Machine-learning estimates, not calculations

* β-Si3N4, Li–P defect pair (Li_Si–P_Si): ML-predicted DFT-HSE06 E_bind (positive if bound) for EF at midgap 2.17 eV
* wurtzite GaN (P63mc), interstitial Cu next to interstitial Li: ML-DFT-HSE06 E_bind (positive if bound) for EF at the CBM 1 eV
* GaSb-I, Ge–Li defect pair (Ge_Ga–Li_i): ML-predicted DFT-HSE06 E_bind (positive if bound) for Ge_Ga[+1] + Li_i[+1] ⇌ (Ge_Ga–Li_i)[+2] -0.26 eV
* ferroelectric orthorhombic HfO2, H–Li defect pair (H_i–Li_i): surrogate DFT-HSE06 E_bind (positive if bound) for H_i[+1] + Li_i[+1] ⇌ (H_i–Li_i)[+2] -0.07 eV
* 4H-SiC, F–O defect pair (F_C–O_C): surrogate DFT-HSE06 E_bind (positive if bound) for F_C[+1] + O_C[0] ⇌ (F_C–O_C)[+1] 1.34 eV
* w-AlN, Li–K defect pair (Li_Al–K_i): ML-DFT-HSE06 E_bind (positive if bound) for neutral pair from neutral constituents 5.9 eV
* alpha-quartz SiO2, Be–N defect pair (Be_Si–N_i): surrogate DFT-HSE06 E_bind (positive if bound) for Be_Si[-2] + N_i[-1] ⇌ (Be_Si–N_i)[-3] -1.57 eV
* zinc blende SiGe (F-43m), Zn–F defect pair (Zn_Ge–F_i), ordered alloy: surrogate DFT-HSE06 E_bind (positive if bound) for EF at the VBM 1.08 eV
* rutile SnO2, C–N defect pair (C_Sn–N_i): ML-DFT-HSE06 E_bind (positive if bound) for neutral pair from neutral constituents 1.79 eV
* CuAu-I ordered InGaAs2 (P-4m2), Sn–Zn defect pair (Sn_In–Zn_In), ordered alloy: ML-predicted DFT-HSE06 E_bind (positive if bound) for EF at the CBM 0.25 eV
* monoclinic ZrO2, Ba–F defect pair (Ba_Zr–F_O): estimated DFT-HSE06 E_bind (positive if bound) for Ba_Zr[0] + F_O[+1] ⇌ (Ba_Zr–F_O)[+1] 0.61 eV
* hexagonal BN, O–P defect pair (O_N–P_N): ML-estimated DFT-HSE06 E_bind (positive if bound) for O_N[+1] + P_N[0] ⇌ (O_N–P_N)[+1] 0.16 eV
* molybdenite (MoS2) (P6_3/mmc), Ga–P defect pair (Ga_S–P_S): surrogate DFT-HSE06 E_bind (positive if bound) for EF at the VBM 0.92 eV
* theta-Al2O3, Nb–Ti defect pair (Nb_Al–Ti_Al): ML-estimated DFT-HSE06 E_bind (positive if bound) for Nb_Al[+2] + Ti_Al[+1] ⇌ (Nb_Al–Ti_Al)[+3] -0.89 eV
* alpha-SnO (P4/nmm), K–Li defect pair (K_Sn–Li_i): ML-DFT-HSE06 E_bind (positive if bound) for neutral pair from neutral constituents 0.98 eV
* diamond-cubic Ge (Fd-3m), As–Te defect pair (As_Ge–Te_Ge): surrogate DFT-HSE06 E_bind (positive if bound) for As_Ge[+1] + Te_Ge[+2] + e⁻ ⇌ (As_Ge–Te_Ge)[+2] -0.25 eV
* zinc blende InP (F-43m), Mg–Ta defect pair (Mg_In–Ta_In): ML-predicted DFT-HSE06 E_bind (positive if bound) for Mg_In[-1] + Ta_In[+2] ⇌ (Mg_In–Ta_In)[+1] 0.55 eV
* c-Si, C–Ti defect pair (C_Si–Ti_Si): surrogate DFT-HSE06 E_bind (positive if bound) for neutral pair from neutral constituents 0.4 eV
* HfZrO4 (Pc), Fe on Hf's site next to Mn on Hf's site, an ordered alloy: ML-estimated DFT-HSE06 E_bind (positive if bound) for Fe_Hf[0] + Mn_Hf[0] ⇌ (Fe_Hf–Mn_Hf)[0] 0.26 eV
* ZrSiO4 (I41/amd), B on Zr's site next to C on Zr's site: surrogate DFT-HSE06 E_bind (positive if bound) for B_Zr[0] + C_Zr[0] ⇌ (B_Zr–C_Zr)[0] 1.22 eV
* alpha-quartz GeO2 (P3121), Cl on O's site next to Ti on Ge's site: ML-predicted DFT-HSE06 E_bind (positive if bound) for neutral pair from neutral constituents 0.25 eV
* 3C-GaP, F–S defect pair (F_P–S_P): ML-estimated DFT-HSE06 E_bind (positive if bound) for neutral pair from neutral constituents 1.1 eV
* cubic In2O3, C–S defect pair (C_O–S_O): estimated DFT-HSE06 E_bind (positive if bound) for Fermi level at the host's own trapped hole's level -4.84 eV
* 2H-WSe2 (P6_3/mmc), C–Nb defect pair (C_Se–Nb_W): ML-DFT-HSE06 E_bind (positive if bound) for EF at midgap -0.29 eV
* rhombohedral LaAlO3, Ga–Na defect pair (Ga_La–Na_La): surrogate DFT-HSE06 E_bind (positive if bound) for Ga_La[-2] + Na_La[-2] ⇌ (Ga_La–Na_La)[-4] -0.4 eV
* 2H-WS2 (P6_3/mmc), O–Zn defect pair (O_S–Zn_W): ML-DFT-HSE06 E_bind (positive if bound) for O_S[0] + Zn_W[-2] ⇌ (O_S–Zn_W)[-2] 0.28 eV
* zinc blende CdTe, Al–Na defect pair (Al_Cd–Na_Cd): surrogate DFT-HSE06 E_bind (positive if bound) for Al_Cd[+1] + Na_Cd[-1] ⇌ (Al_Cd–Na_Cd)[0] 0.37 eV
* monoclinic InGaZnO4 (P2/m), Ta–Ti defect pair (Ta_Zn–Ti_Zn), ordered alloy: ML-estimated DFT-HSE06 E_bind (positive if bound) for Ta_Zn[+1] + Ti_Zn[+2] ⇌ (Ta_Zn–Ti_Zn)[+3] -0.44 eV
* cubic ZnSe, Ge–Na defect pair (Ge_Zn–Na_Zn): ML-estimated DFT-HSE06 E_bind (positive if bound) for EF at the CBM 0.18 eV
* cubic AlAs, S–Li defect pair (S_As–Li_i): ML-predicted DFT-HSE06 E_bind (positive if bound) for neutral pair from neutral constituents 0.09 eV
* beta-Ga2O3 (C2/m), Ca–Sr defect pair (Ca_Ga–Sr_Ga): ML-estimated DFT-HSE06 E_bind (positive if bound) for neutral pair from neutral constituents 0.54 eV
* zinc-blende GaAs (F-43m), F on As's site next to In on Ga's site: ML-predicted DFT-HSE06 E_bind (positive if bound) for F_As[+2] + In_Ga[0] ⇌ (F_As–In_Ga)[+2] 0.32 eV